Rough figures, taken from calculations and perturbed at random

An interstitial N atom adjacent to an interstitial N atom in baddeleyite-type HfO₂ was studied in approximate HSE06 hybrid DFT, where its ε(0/2+) − E_v equals 1.37 eV.

Within approximate HSE06 hybrid DFT, W at the Hf position adjacent to C at the O position in HfZrO₄ (Pc, #7) (an ordered alloy) (remark: the host may rearrange around C_O–W_Hf(+6); C_O–W_Hf(+6) may not be converged) is found to have an ε(0/6+) − E_v of 2.66 eV.

Au on Si's site next to interstitial C in diamond cubic Si (Fd-3m) was studied in approximate HSE06 hybrid DFT (remark: Au_Si–C_i(-1) can rearrange into a lower defect; Au_Si–C_i can rearrange into a lower defect), where its ε(2-/-) − E_v equals 0.5 eV.

Ge on C's site next to a vacancy of C in C (Fd-3m) was studied in approximate HSE06 hybrid DFT, where its ε(2-/-) − E_v equals 2.24 eV.

Within approximate HSE06 hybrid DFT, the O vacancy adjacent to Sn at the Si position in α-quartz SiO₂ (P3₂21, #154) (remark: Sn_Si–v_O(+2) may not be converged) is found to have an ε(0/2+) − E_v of 2.01 eV.

La on Al's site next to Ti on Al's site in alpha-Al2O3 (R-3c) was studied in approximate HSE06 hybrid DFT, where its ε(+/2+) − E_v equals 0.56 eV.

The Al vacancy adjacent to Be at the Al position in wurtzite AlN (P6₃mc, #186) was studied in approximate HSE06 hybrid DFT (remark: Be_Al–v_Al can rearrange into a lower defect), where its ε(3-/2-) − E_v equals 2.68 eV.